Machine-learning estimates for real and hypothetical materials (not calculations).

ML-DFT (r2SCAN) run on Mn4Fe3Ru [P4/mmm] finished: absorption cross section per particle volume (C_abs/V) for a small sphere immersed in water, 700 to 1350 nm = 3.71 μm²/μm³
ML-DFT (r2SCAN) run on BaMgZr2CuPdRh2 [R3m] finished: absorption cross section per particle volume (C_abs/V) for a small sphere immersed in water, 700 to 1350 nm = 7.02 μm²/μm³
ML-DFT (r2SCAN) run on trinickel phosphide (Ni3P) [Pnma] finished: absorption cross section per particle volume (C_abs/V) for a small sphere immersed in water, 700 to 1350 nm = 5.18 μm²/μm³
ML-DFT (r2SCAN) run on Ca7Be3N2 [Cmmm] finished: absorption cross section per particle volume (C_abs/V) for a small sphere immersed in water, 700 to 1350 nm = 14.7 μm²/μm³
ML-DFT (r2SCAN) run on Zn5Ru [C2/m] finished: absorption cross section per particle volume (C_abs/V) for a small sphere immersed in water, 700 to 1350 nm = 4.82 μm²/μm³
ML-DFT (r2SCAN) run on Dy2Rh6Si5 [I4/mmm] finished: absorption cross section per particle volume (C_abs/V) for a small sphere immersed in water, 700 to 1350 nm = 5.20 μm²/μm³
ML-DFT (r2SCAN) run on Ti8VAs2C2O3 [Cmmm] finished: absorption cross section per particle volume (C_abs/V) for a small sphere immersed in water, 700 to 1350 nm = 4.86 μm²/μm³
ML-DFT (r2SCAN) run on NdRh2Si2 [I4/mmm] finished: absorption cross section per particle volume (C_abs/V) for a small sphere immersed in water, 700 to 1350 nm = 5.56 μm²/μm³